Surrogate-model predictions

{"compound": "C2 Ni5Ge3(110) on Fm-3m Ir2P(110)", "method": "ML-estimated r²SCAN+rVV10", "work of separation [J m⁻²]": 3.22}
{"compound": "Pnma SnSe(100) on P42/mnm ZnF2(101)", "method": "ML-estimated r²SCAN+rVV10", "work of separation [J m⁻²]": 0.4}